Surrogate-model predictions

| crystal | space group | case | theory | remark | result |
|---|---|---|---|---|---|
| diamond cubic Si | Fd-3m | Ag on Si's site next to Se on Si's site | ML-predicted HSE06 | shallow levels aren't counted | transition level above valence band (0/-1) 0.96 eV |
| θ-Al2O3 | - | interstitial H next to interstitial Mn | ML-HSE06 | shallow levels aren't counted | E(0/-1) − E_VBM 5.46 eV |
| wurtzite GaN | P63mc | O_N-Ti_Ga complex | estimated HSE06 | shallow levels aren't counted | E(+2/+1) − E_VBM 2.03 eV |
| cubic Sc2O3 | Ia-3 | complex of a single Li interstitial and a vacancy left by a missing Sc atom at nearest-neighbour separation | ML-estimated HSE06 | shallow levels aren't counted | +2/+1 level, VBM-referenced 0.59 eV |
| zircon, ZrSiO4 | - | Cd-on-Zr substitution immediately neighbouring a single Lu atom replacing Zr | surrogate HSE06 | shallow levels aren't counted | -2/-3 charge-state transition energy above the VBM 1.62 eV |
| monoclinic HfO2 | - | Ta-on-Hf substitution immediately neighbouring Mo on the Hf sublattice | estimated HSE06 | shallow levels aren't counted | +1/0 level, VBM-referenced 4.36 eV |
| 4H-SiC | - | P_C-Te_Si complex | surrogate HSE06 | shallow levels aren't counted | +1/0 thermodynamic level (from VBM) 2.98 eV |
| wurtzite AlN | - | Be_Al-Sc_Al complex | surrogate HSE06 | shallow levels aren't counted | thermodynamic 0/-1 level above the valence band 1.04 eV |
| HfZrO4 | Pc | 1NN complex of a single As atom replacing Hf with the Al-on-Hf substitution, an ordered alloy | ML-estimated HSE06 | shallow levels aren't counted | transition level above valence band (-2/-4) 4.88 eV |
| hexagonal La2O3 | P-3m1 | C-on-O substitution with one O atom in an interstitial position as its nearest neighbour | estimated HSE06 | shallow levels aren't counted | location of ε(-2/-4) above the valence band edge 4.02 eV |
| cubic In2O3 | - | Mo_In-W_In pair | surrogate HSE06 | shallow levels aren't counted | transition level for +6/+5 relative to the VBM 0.87 eV |
| germanium | - | Bi on Ge's site next to a vacancy of Ge | ML-estimated HSE06 | shallow levels aren't counted | transition level above valence band (-2/-3) 0.6 eV |
| rhombohedral LaAlO3 | R-3c | nearest-neighbour configuration of Fe occupying one La site and Ta occupying one Al site | surrogate HSE06 | shallow levels aren't counted | thermodynamic charge transition level (+3/+2) from the valence band 0.34 eV |
| beta-Ga2O3 | C2/m | Te at an O site beside S on the O site | ML-estimated HSE06 | shallow levels aren't counted | +4/+2 charge-state transition energy above the VBM 1.12 eV |
| α-SnO | P4/nmm | Ga_Sn-Cl_i complex | surrogate HSE06 | shallow levels aren't counted | ε(+1/0) above the valence band maximum 0.02 eV |
| IGZO | P2/m, #10 | F interstitial defect complexed with a vanadium interstitial defect, ordered mixed crystal | estimated DFT-HSE06 | shallow levels aren't counted | (2+/+) charge transition level above the VBM 2.1 eV |
| β-Si3N4 | P63/m | Fe on Si's site next to Sn on Si's site | estimated HSE06 | shallow levels aren't counted | E(-2/-4) − E_VBM 5.01 eV |
| 2H-molybdenum(IV) sulfide | P63/mmc | Cl incorporated on the S sublattice complexed with an interstitial vanadium atom | ML-predicted HSE06 hybrid DFT | shallow levels aren't counted | trap level Et − Ev (3+/2+) 0.07 eV |
| fluorite CaF2 | - | interstitial Na and Be at an interstitial site side by side | ML-HSE06 | shallow levels aren't counted | +3/+1 level, VBM-referenced 6.02 eV |
| ZB GaAs | - | B on the Ga sublattice adjacent to one F atom in place of a host As atom | ML-estimated HSE06 | shallow levels aren't counted | thermodynamic charge transition level (0/-2) from the valence band 1.31 eV |
| h-BN | - | Sr on B's site next to interstitial Li | estimated HSE06 | shallow levels aren't counted | 0/-1 charge-state transition energy above the VBM 4.64 eV |
| ceria (CeO2) | Fm-3m | first-neighbour pair formed by a single Cd atom replacing Ce and Ti on the Ce sublattice | ML-predicted HSE06 | shallow levels aren't counted | E(0/-1) − E_VBM 1.08 eV |
| α-quartz SiO2 | - | single Zn atom replacing Si and a single Mg atom replacing Si on neighbouring sites | ML-predicted HSE06 | shallow levels aren't counted | position of the -2/-3 level above the VBM 4.51 eV |
| anatase TiO2 | - | Mo at a Ti site paired with P substituting for O | surrogate HSE06 | shallow levels aren't counted | location of ε(0/-1) above the valence band edge 3.42 eV |
| CuAu-I ordered InGaAs2 | P-4m2 | substitutional fluorine on the arsenic sublattice paired with an extra, interstitial manganese atom, an ordered alloy | ML-estimated HSE06 | shallow levels aren't counted | energy of the +2/+1 transition above the valence band top 0.22 eV |
| cubic diamond (C) | - | interstitial chromium next to interstitial manganese | ML-predicted HSE06 | shallow levels aren't counted | (+1/0) level measured from the valence band maximum 3.71 eV |
| monoclinic ZrO2 | - | Ge on Zr's site next to W on Zr's site | ML-estimated HSE06 | shallow levels aren't counted | ε(-1/-2) referenced to the valence band edge 3.99 eV |
| zinc-blende InP | - | nearest-neighbour pair of N substituting for P and a vacant In site | estimated HSE06 | shallow levels aren't counted | ε(+1/0) above the valence band maximum 0.12 eV |
| tetragonal SrTiO3 | I4/mcm | La substituting for Sr next to a Cr_i interstitial | ML-HSE06 | shallow levels aren't counted | transition level above valence band (+2/+1) 3.11 eV |
| zinc-blende AlAs | - | complex of barium on the aluminum site and substitutional phosphorus on the arsenic sublattice | ML-predicted HSE06 | shallow levels aren't counted | transition level for +1/0 relative to the VBM 0.5 eV |
| cubic Y2O3 | - | substitutional N on the O sublattice paired with interstitial K | ML-estimated HSE06 | shallow levels aren't counted | (+1/0) level measured from the valence band maximum 2.05 eV |
| rock-salt MgO | - | missing magnesium atom beside zinc substituting for magnesium | surrogate HSE06 | shallow levels aren't counted | -1/-2 charge-state transition energy above the VBM 1.78 eV |